A fitted model's guesses

Lu4Bi6Se3O11 (P-1)
functional: ML-GW (G0W0@r²SCAN)
predicted band-gap energy: 1.15 eV

bilayer TaOCl2
functional: ML-r²SCAN+rVV10
remark: this method failed a lab check
interlayer separation energy: 0.227 J/m^2

Cu6Al2B (Fm-3m)
functional: ML-r2SCAN
Drude plasma frequency: 6.75 eV

strontium selenogallate (SrGa2Se4) (I422)
functional: ML-HSE06 with spin-orbit coupling where it matters, averaged at 300 K, over all directions
HSE06 mean hole effective mass mh*: 0.78 m_0

elemental ruthenium (Ru) (P6_3/mmc), dilute Fe impurity
functional: ML-r2SCAN
solution energy relative to the elemental solute: 0.42 eV

LaxBi1−xAlO3 (x = 0.5)/SrSnO3 heterojunction (substrate: LSAT(001))
functional: an ML model of a dielectric-dependent hybrid with spin–orbit coupling
remark: this method failed a lab check
conduction band offset ΔEc (positive if lower in the first layer): -0.34 eV

HgxMg1−xSe (x = 0.1875)/InxGa1−xSb (x = 0.3125) heterojunction (substrate: AlAs(001))
functional: ML-HSE06 with spin–orbit coupling
remark: this method failed a lab check
conduction band offset ΔEc (positive if lower in the first layer): 0.07 eV

Th3Mg2AsPt5 (R-3)
functional: ML-r2SCAN
modulus of elasticity in shear: 31.7 GPa

a-Si0.79Ti0.21O1.505N0.33
functional: an ML model of a learned potential
ρ_mass: 2.60 g/cm3

Bi4Sb2S9 (P2_1/m)
functional: ML-r²SCAN+rVV10
modulus of elasticity in shear: 13.7 GPa

Hf2ZrS6 (C2/m), Zr vacancy, in the growth limit that most favours this defect
functional: ML-r²SCAN+rVV10 with HSE06 band edges
remark: further charges may be stable
defect formation energy E^f for a mid-gap Fermi level: 3.08 eV

P63mc GaN(11-20) on Cmcm CaSO4(001)
functional: ML-r²SCAN+rVV10 with HSE06 band edges
valence band offset ΔEv (positive if lower in the substrate): 2.24 eV

amorphous Ca49In8Si5Se38
functional: ML-r²SCAN+rVV10
remark: a learned potential made the glass
formation energy: -1.31 eV/atom

Ca6In8S9O9 (Cmcm)
functional: ML-r²SCAN+rVV10
B0: 78 GPa

Ag4Hf3S8 (P4_332)
functional: ML-r2SCAN
electronic dielectric permittivity εel (r2SCAN meta-GGA): 7.72

Pd2Mn(AsO4)2 (P-1)
functional: ML-HSE06
predicted band-gap energy: 2.26 eV

WSe2(0001) on a Ba2PbO4(110) substrate
functional: ML-r²SCAN+rVV10 with HSE06 band edges
valence band offset ΔEv (positive if lower in the substrate): 1.31 eV

SrHfCu10 (100) surface (Pmmm)
functional: ML-r2SCAN
work function: 3.69 eV

amorphous Sb21As19Si7Ga53
functional: ML-r²SCAN with HSE06's shift
remark: a learned potential made the glass; this method failed a lab check
predicted optical band gap Eg from the Tauc plot: 0.68 eV

NaSrHg (P4/nmm)
functional: ML-HSE06
predicted band-gap energy: 0.00 eV

ScAlO3(100) on a MgGeP2(110) substrate
functional: ML-r²SCAN+rVV10 with HSE06 band edges
valence band offset ΔEv (positive if lower in the substrate): -3.11 eV

a-Zn10As6Se84
functional: ML-r2SCAN
remark: a learned potential made the glass
zero-frequency dielectric constant: 10.0

AgSH (Aem2)
functional: ML-r²SCAN+rVV10
average electron effective mass: 0.37 m_0

P42/mnm MoO2(101) on P42/mnm SnO2(100)
functional: ML-r²SCAN+rVV10 with HSE06 band edges
remark: this method failed a lab check
φBn: -0.37 eV

Br in Ru at 750 K
functional: ML-r2SCAN
GB segregation free energy: -1.55 eV

Er6TaZn4Te14 (C2)
functional: ML-r2SCAN
bulk resistivity at room temperature: 148 μΩ-cm

ZnMo2O7 (P2_1), N incorporated on the O sublattice
functional: ML-HSE06
remark: further charges may be stable
(+/0) donor level above the valence band: 1.28 eV

BaxCa1−xZrO3 (x = 0.5)/SrxCa1−xTiO3 (x = 0.5) heterojunction (substrate: CaZrO3(001))
functional: an ML model of a dielectric-dependent hybrid with spin–orbit coupling
remark: this method failed a lab check
conduction band offset ΔEc (positive if lower in the first layer): -1.35 eV

Ni27PdSi26 (Pm-3m)
functional: ML-r2SCAN
predicted band-gap energy: 0.00 eV

amorphous Hf56Mg42Ge2 oxide
functional: ML-r²SCAN+rVV10
remark: a learned potential made the glass
E-modulus: 142 GPa

TlHg3Cd3SnAs3S12 (R3), temperature: 300
functional: ML-r²SCAN+rVV10
lattice contribution to the thermal conductivity at 300 K (directional average, single isotope per element, r2SCAN + BTE): 0.33 W/mK

NaLi2PS4 (I-42m), Na vacancy, in the growth limit that most favours this defect
functional: ML-r²SCAN+rVV10 with HSE06 band edges
remark: further charges may be stable
defect formation energy E^f for a mid-gap Fermi level: -0.14 eV